Neural-network predictions for possibly hypothetical materials:

* hexagonal MoS2(0001) with a Ba3As2O8(01-12) overlayer: ML-r2SCAN+rVV10 with HSE06 band edges valence-band offset (Ba3As2O8 minus MoS2) -1.55 eV
* TbPO4(110) with a ZnGeP2(110) overlayer: ML-r2SCAN+rVV10 with HSE06 band edges (remark: 4f levels left out) valence-band offset (ZnGeP2 minus TbPO4) 3.94 eV
* SnO(001) with a SiC2N4(110) overlayer: ML-r2SCAN+rVV10 with HSE06 band edges valence-band offset (SiC2N4 minus SnO) -2.70 eV
* SiGe(110) with an InGaSb2(100) [zincblende (110)] overlayer: ML-r2SCAN+rVV10 with HSE06 band edges valence-band offset (InGaSb2 minus SiGe) -0.04 eV
* Fd-3m C(100) on I4/mcm RbN3(001): ML-r2SCAN+rVV10 with HSE06 band edges valence-band offset (C minus RbN3) 0.78 eV
* Cu2HgSiTe4(110) with a ScAlO3(100) overlayer: ML-r2SCAN+rVV10 with HSE06 band edges valence-band offset (ScAlO3 minus Cu2HgSiTe4) -3.23 eV
* rhombohedral BaTiO3(11-20) with a RbLuSe2(11-20) overlayer: ML-r2SCAN+rVV10 with HSE06 band edges valence-band offset (RbLuSe2 minus BaTiO3) 2.63 eV
* GeS(100) with a cubic GaN(110) overlayer: ML-r2SCAN+rVV10 with HSE06 band edges valence-band offset (GaN minus GeS) -1.50 eV
* P213 OsSi(100) on P42/mnm SnO2(110): ML-r2SCAN+rVV10 with HSE06 band edges valence-band offset (OsSi minus SnO2) 3.03 eV
* P4/nmm BaHfN2(001) on P42/mnm GeO2(100): ML-r2SCAN+rVV10 with HSE06 band edges valence-band offset (BaHfN2 minus GeO2) 3.42 eV
* R3m ZrCl2(0001) on C2/m Ga2O3(100): ML-r2SCAN+rVV10 with HSE06 band edges valence-band offset (ZrCl2 minus Ga2O3) 3.50 eV
* ZnSiN2(100) with an InAs(110) overlayer: ML-r2SCAN+rVV10 with HSE06 band edges valence-band offset (InAs minus ZnSiN2) 1.71 eV
* InGaO3(0001) with a CuAlTe2(001) overlayer: ML-r2SCAN+rVV10 with HSE06 band edges valence-band offset (CuAlTe2 minus InGaO3) 2.86 eV
* R-3m Bi2Te3(0001) on I-42m Zr3GeO8(001): ML-r2SCAN+rVV10 with HSE06 band edges valence-band offset (Bi2Te3 minus Zr3GeO8) 3.20 eV
* Sr2Ta2O7(010) with a RbLuS2(10-14) overlayer: ML-r2SCAN+rVV10 with HSE06 band edges valence-band offset (RbLuS2 minus Sr2Ta2O7) 2.84 eV
* CaF2(110) with a Ba2HfS4(001) overlayer: ML-r2SCAN+rVV10 with HSE06 band edges valence-band offset (Ba2HfS4 minus CaF2) 4.57 eV
* HgCdTe2(100) [zincblende (110)] with a CaO(100) overlayer: ML-r2SCAN+rVV10 with HSE06 band edges valence-band offset (CaO minus HgCdTe2) -1.43 eV
* Cmcm NaAlF4(010) on Pnnm PtO2(010): ML-r2SCAN+rVV10 with HSE06 band edges valence-band offset (NaAlF4 minus PtO2) -2.15 eV
* MgSe(100) with a V2MoO8(010) overlayer, lattice match 2: ML-r2SCAN+rVV10 with HSE06 band edges valence-band offset (V2MoO8 minus MgSe) -1.61 eV
* MgS(100) with an AlN(11-20) overlayer: ML-r2SCAN+rVV10 with HSE06 band edges valence-band offset (AlN minus MgS) -0.54 eV
* R3m BaTiO3(11-20) on Im-3 IrP3(110): ML-r2SCAN+rVV10 with HSE06 band edges valence-band offset (BaTiO3 minus IrP3) -3.69 eV
* monoclinic Ga2O3(100) with a ZrOS(110) overlayer: ML-r2SCAN+rVV10 with HSE06 band edges valence-band offset (ZrOS minus Ga2O3) 1.53 eV
* Y2SiO5(10-1) with a MgO(100) overlayer: ML-r2SCAN+rVV10 with HSE06 band edges valence-band offset (MgO minus Y2SiO5) 0.92 eV
* Lu2Sn2O7(110) with a cubic BN(110) overlayer: ML-r2SCAN+rVV10 with HSE06 band edges valence-band offset (BN minus Lu2Sn2O7) 1.02 eV
* NaF(100) with a NaCl(100) overlayer: ML-r2SCAN+rVV10 with HSE06 band edges valence-band offset (NaCl minus NaF) 1.50 eV
* TiO2(100) [P4_2/mnm] with a Sc2Se3(111) overlayer: ML-r2SCAN+rVV10 with HSE06 band edges valence-band offset (Sc2Se3 minus TiO2) 2.66 eV
* BiOF(001) with a SiC2N4(100) overlayer: ML-r2SCAN+rVV10 with HSE06 band edges valence-band offset (SiC2N4 minus BiOF) 0.65 eV
* cubic CsPbBr3(100) with a KNO3(11-20) overlayer: ML-r2SCAN+rVV10 with HSE06 band edges valence-band offset (KNO3 minus CsPbBr3) -3.00 eV
* Ba5Nb4O15(0001) with a CsCl(110) overlayer: ML-r2SCAN+rVV10 with HSE06 band edges valence-band offset (CsCl minus Ba5Nb4O15) -0.26 eV
* RbAu(110) with a Cu3NbSe4(100) overlayer: ML-r2SCAN+rVV10 with HSE06 band edges valence-band offset (Cu3NbSe4 minus RbAu) -1.59 eV
* R3m BaTiO3(11-20) on Pm-3m PbTiO3(110): ML-r2SCAN+rVV10 with HSE06 band edges valence-band offset (BaTiO3 minus PbTiO3) -0.86 eV
* R3m RbIO3(11-20) on Imma MgB7(010): ML-r2SCAN+rVV10 with HSE06 band edges valence-band offset (RbIO3 minus MgB7) -1.73 eV